Machine-learning estimates, not calculations

Compound	Symmetry	Case	Functional	Result
wurtzite ZnO	-	C_O-Cu_Zn complex	ML-estimated HSE06	binding energy (positive if they attract) (C_O(-1) + Cu_Zn(0) → C_O–Cu_Zn(-1)) 0.69 eV
wurtzite AlN	-	Mn on Al's site next to Y on Al's site	ML-predicted HSE06	stabilization energy of the pair in Mn_Al(+1) + Y_Al(0) → Mn_Al–Y_Al(+1) 0.22 eV
zinc-blende CdTe	-	Mo_Cd-V_Cd complex	ML-estimated HSE06	fixed-charge binding energy for Mo_Cd(+1) + v_Cd(-2) → Mo_Cd–v_Cd(-1) 0.61 eV
bulk hexagonal BN	-	one N atom in place of a host B atom next to Y substituting for B	surrogate HSE06	defect-pair binding energy for N_B(+1) + Y_B(0) → N_B–Y_B(+1) 1.41 eV
zircon-type HfSiO4	-	Ge on Si's site next to interstitial H	ML-HSE06	energy lowering upon pairing, Ge_Si(-2) + H_i(-1) → Ge_Si–H_i(-3) -0.5 eV
4H-SiC	-	silver on the carbon site next to substitutional bismuth on the silicon sublattice	estimated HSE06	fixed-charge binding energy (q = 0) 1.38 eV
sinoite (Si2N2O)	-	O vacancy as a nearest neighbour of a single N vacancy	ML-HSE06	stabilization energy of the pair in v_N(+1) + v_O(0) → v_N–v_O(+1) 0.41 eV
zinc-blende ZnSe	-	complex of substitutional In on the Zn sublattice and a Si_Zn substitution	surrogate HSE06	fixed-charge binding energy (q = +1) 0.3 eV
C	Fd-3m	Sr occupying one C site as a nearest neighbour of P occupying one C site	surrogate HSE06	binding energy associated with P_C(+1) + Sr_C(0) → P_C–Sr_C(+1) 1.38 eV
wurtzite GaN	-	C_Ga-Si_N pair	ML-HSE06	association energy for C_Ga(+2) + Si_N(+1) → C_Ga–Si_N(+3) 2.4 eV
monoclinic ZrO2	P21/c	Ba_Zr-Li_Zr pair	estimated HSE06	charge-conserving binding energy for Ba_Zr(-2) + Li_Zr(-3) → Ba_Zr–Li_Zr(-5) -0.46 eV
α-quartz SiO2	P3221	complex of F on the O site and a C interstitial	ML-estimated HSE06	binding energy (positive if they attract) (F_O(+1) + C_i(+2) → F_O–C_i(+3)) -1.68 eV
zinc-blende GaAs	-	Ge at a site normally held by Ga next to one Fe atom in an interstitial position	estimated HSE06	binding energy (positive if they attract) (Ge_Ga(+1) + Fe_i(+1) → Ge_Ga–Fe_i(+2)) -0.37 eV
polar orthorhombic HfO2	-	O interstitial and one W atom in place of a host Hf atom side by side	ML-predicted HSE06	binding energy at E_F = the conduction band's bottom -0.18 eV
c-Si	-	O on Si's site next to Sn on Si's site	surrogate HSE06	pair binding energy at total charge +1 0.71 eV
germanium	-	nearest-neighbour pair of substitutional Zn on the Ge site and the Ni_Ge substitutional defect	ML-estimated HSE06	pair binding energy at total charge -2 0.25 eV
rhombohedral LaAlO3	R-3c	Be on Al's site next to Fe on Al's site	ML-predicted HSE06	pair binding energy for a Fermi level at the valence band's top -0.23 eV
quartz-type GeO2	-	complex of substitutional Ag on the Ge site and a single Cu interstitial at nearest-neighbour separation	surrogate HSE06	energy gain upon Ag_Ge(-2) + Cu_i(+1) → Ag_Ge–Cu_i(-1) 2.86 eV
B3 AlAs	-	Zr on the Al sublattice directly beside Zr on the Al sublattice	surrogate HSE06	binding energy (positive if they attract) (between neutral defects) 0.67 eV
HfZrO4	Pc	1NN complex of one Lu atom in place of a host Zr atom with Sr substituting for Hf, an ordered alloy	ML-HSE06	pair binding energy (Lu_Zr(0) + Sr_Hf(+2) → Lu_Zr–Sr_Hf(+2)) 0.3 eV
cubic BAs	-	complex of substitutional F on the As sublattice and an extra, interstitial O atom	ML-predicted HSE06	binding energy (attraction positive) for F_As(0) + O_i(0) → F_As–O_i(0) 1.55 eV
hexagonal La2O3	-	O interstitial paired with Ni at an interstitial site at nearest-neighbour distance	ML-estimated HSE06	binding energy of the neutral pair 1.73 eV
zircon (ZrSiO4)	-	Na in place of one Si atom paired with a missing Si atom	ML-estimated HSE06	association energy for Na_Si(-1) + v_Si(0) → Na_Si–v_Si(-1) 2.29 eV
fluorite CaF2	-	S on F's site next to interstitial H	ML-HSE06	pair binding energy (S_F(+1) + H_i(+1) → S_F–H_i(+2)) 0.47 eV
zinc-blende SiGe	F-43m	oxygen replacing a silicon atom beside gold replacing a germanium atom, an ordered alloy	ML-HSE06	stabilization energy of the pair in Au_Ge(-1) + O_Si(+1) → Au_Ge–O_Si(0) 1.8 eV
antiferrodistortive SrTiO3	-	As on O's site next to Ni on Sr's site	ML-HSE06	binding energy for As_O(-1) + Ni_Sr(-1) → As_O–Ni_Sr(-2) 0.82 eV
cubic Sc2O3	-	nearest-neighbor pair of a Sn_Sc substitution and F at an O site	ML-HSE06	binding energy for all-neutral constituents 2.21 eV
ZnTe	F-43m	nearest-neighbour pair of Al on the Zn sublattice and Ta at a site normally held by Zn	ML-HSE06	binding energy, neutral complex from neutral partners 0.76 eV
bixbyite Y2O3	-	As occupying one Y site in the first coordination shell of N on the O sublattice	ML-predicted HSE06	binding energy (positive if they attract) (As_Y(+2) + N_O(+2) → As_Y–N_O(+4)) 0.68 eV
zinc-blende ZnS	-	complex of oxygen replacing a sulfur atom and zirconium replacing a zinc atom	ML-estimated HSE06	binding energy of the complex formed via O_S(0) + Zr_Zn(+2) → O_S–Zr_Zn(+2) 0.28 eV
alpha-Al2O3	-	complex of substitutional Cd on the Al sublattice and an O atom at an interstitial site	ML-predicted HSE06	Fermi-level-dependent binding energy at mid-gap 0.28 eV
2H-MoS2	-	nearest-neighbor pair of interstitial K and a Cu_Mo substitution	surrogate HSE06	energy lowering upon pairing, Cu_Mo(-2) + K_i(+1) → Cu_Mo–K_i(-1) 1.09 eV